{"compound": "Ti6NbAu2C2", "space_group": "Pbam", "method": "ML-r2SCAN", "predicted E_gap [eV]": 0.0}
{"compound": "MgGa2SiTc2", "space_group": "Amm2", "method": "ML-r2SCAN", "shear modulus of elasticity [GPa]": 84}
{"compound": "AlTc2O3", "space_group": "R3", "method": "ML-r2SCAN", "predicted E_gap [eV]": 0.0}
{"compound": "rhombohedral GeSb2Te4(0001) covered by tetragonal In(101)", "method": "ML-r2SCAN+rVV10 with HSE06 band edges", "remark": "this method failed a lab check", "electron barrier height [eV]": -0.2}